# ML estimates for known or invented materials

amorphous Ge22S14Sb8Se56
functional: ML-r²SCAN+D3
remark: a learned potential made the glass
per-atom formation energy: -0.17 eV/atom

amorphous Ga45Ge8S47
functional: ML-r²SCAN+D3
remark: a learned potential made the glass
per-atom formation energy: -0.64 eV/atom

amorphous (Y2O3)0.449(SiO2)0.315(Ta2O5)0.126(TiO2)0.11
functional: ML-r2SCAN
remark: a learned potential made the glass
per-atom formation energy: -3.42 eV/atom

amorphous Ge22Sb14Se57S7
functional: ML-r²SCAN+D3
remark: a learned potential made the glass
per-atom formation energy: -0.20 eV/atom

amorphous Si0.81Ta0.19OxNy (N/(N+O) = 0.2)
functional: ML-r2SCAN
remark: a learned potential made the glass
per-atom formation energy: -2.45 eV/atom

amorphous Si0.5La0.42Y0.08OxNy (N/(N+O) = 0.06)
functional: ML-r2SCAN
remark: a learned potential made the glass
per-atom formation energy: -3.26 eV/atom

amorphous As22Ga73Ge5
functional: ML-r²SCAN+D3
remark: a learned potential made the glass
per-atom formation energy: -0.43 eV/atom

amorphous As49Fe42La9 oxynitride with 13% N
functional: ML-r2SCAN
remark: a learned potential made the glass
per-atom formation energy: -1.98 eV/atom

amorphous Si75Ta18Mg7 oxynitride with 36% N
functional: ML-r2SCAN
remark: a learned potential made the glass
per-atom formation energy: -2.14 eV/atom

amorphous As15S34Sb51
functional: ML-r²SCAN+D3
remark: a learned potential made the glass
per-atom formation energy: -0.05 eV/atom

amorphous S46Se54
functional: ML-r²SCAN+D3
remark: a learned potential made the glass
per-atom formation energy: 0.07 eV/atom

amorphous Te34Mg27Y21Al18 oxide
functional: ML-r2SCAN
remark: a learned potential made the glass
per-atom formation energy: -2.56 eV/atom

amorphous As12Ge15Se7Te66
functional: ML-r²SCAN+D3
remark: a learned potential made the glass
per-atom formation energy: 0.07 eV/atom

amorphous Ta75As25 oxide
functional: ML-r2SCAN
remark: a learned potential made the glass
per-atom formation energy: -2.63 eV/atom

amorphous Sb16Se84
functional: ML-r²SCAN+D3
remark: a learned potential made the glass
per-atom formation energy: 0.02 eV/atom

amorphous Mg76S24 oxide
functional: ML-r2SCAN
remark: a learned potential made the glass
per-atom formation energy: -2.77 eV/atom

amorphous Al0.85Mg0.15O1.425
functional: ML-r2SCAN
remark: a learned potential made the glass
per-atom formation energy: -3.08 eV/atom

amorphous Si0.58Y0.26Mg0.09Ti0.07O1.78
functional: ML-r2SCAN
remark: a learned potential made the glass
per-atom formation energy: -3.17 eV/atom

amorphous Al20As7Se73
functional: ML-r²SCAN+D3
remark: a learned potential made the glass
per-atom formation energy: -0.34 eV/atom

amorphous Si0.5Ta0.27La0.23O2.02
functional: ML-r2SCAN
remark: a learned potential made the glass
per-atom formation energy: -3.12 eV/atom

amorphous As51Mg25Y24 oxynitride with 20% N
functional: ML-r2SCAN
remark: a learned potential made the glass
per-atom formation energy: -2.30 eV/atom

amorphous Ga8Sb38Se42Te12
functional: ML-r²SCAN+D3
remark: a learned potential made the glass
per-atom formation energy: -0.21 eV/atom

amorphous Si12Ge11Te77
functional: ML-r²SCAN+D3
remark: a learned potential made the glass
per-atom formation energy: 0.06 eV/atom

amorphous Si0.59Al0.35Y0.06OxNy (N/(N+O) = 0.16)
functional: ML-r2SCAN
remark: a learned potential made the glass
per-atom formation energy: -2.68 eV/atom